Rough figures, taken from calculations and perturbed at random.

In approximate r2SCAN, the unrelaxed interfacial separation energy per unit area associated with the interface between crystalline TaAlN₂ and a-ZrO₂, with 4.5 O/nm² at the interface (remark: a learned potential made the glass) is about 5.1 J/m2.
With approximate r2SCAN, the unrelaxed interfacial separation energy per unit area for crystalline Ti3ZrC4 on amorphous HfO2 with 7 O/nm² between them (remark: a learned potential made the glass) is 2.76 J/m2.
System: the interface between crystalline Cu₃Nb and a-Al₂O₃, with 2 O/nm² at the interface (remark: a learned potential made the glass); functional: approximate r2SCAN; unrelaxed interfacial separation energy per unit area: about 2.71 J/m2.
The approximate r²SCAN+rVV10 data give the unrelaxed separation energy per unit area for monolayer ZrS2 on PtTe as about 0.12 J/m2.
For the interface between Zn₃Hf and a-HfO₂ (remark: a learned potential made the glass), approximate r2SCAN gives the unrelaxed interfacial separation energy per unit area as about 2.13 J/m2.
